Estimates for ideal, clean interfaces

I-42m V3S(101) on P63/mmc Ti2GaC(0001) | ML-predicted r2SCAN+rVV10 | interfacial work of separation 3.88 J m⁻²
tetragonal Nb$_3$Si$_2$(100)/orthorhombic Ca$_2$SnO$_4$(010) junction | ML-predicted r2SCAN+rVV10 (remark: this method failed a lab check: work of separation) | interfacial work of separation 2.73 J m⁻²
AlB2-type YSi$_2$(10$\bar{1}$0)/hexagonal MgB$_2$(10$\bar{1}$1) junction | ML-predicted r2SCAN+rVV10 | interfacial work of separation 2 J m⁻²
monoclinic Ni$_3$Sn$_4$(100)/hexagonal NbSe$_2$(0001) junction | ML-predicted r2SCAN+rVV10 | interfacial work of separation 1.49 J m⁻²
cubic NbO(100)/orthorhombic CaH$_2$(001) junction | ML-predicted r2SCAN+rVV10 (remark: this method failed a lab check: work of separation) | interfacial work of separation 1.59 J m⁻²
B2 TiRe(110)/trigonal SiO$_2$(10$\bar{1}$0) junction | ML-predicted r2SCAN+rVV10 (remark: this method failed a lab check: work of separation) | interfacial work of separation 3.42 J m⁻²
α-MoB(001)/monoclinic TaSe$_3$(10$\bar{1}$) junction | ML-predicted r2SCAN+rVV10 | interfacial work of separation 0.92 J m⁻²
L12 Ni$_3$Si(111)/hexagonal TaSi$_2$(0001) junction | ML-predicted r2SCAN+rVV10 | interfacial work of separation 4.98 J m⁻²